Within ML-HSE06, Ag2SiSe3 (Pnnm) is found to have a D_calc of 5.30 g/cc.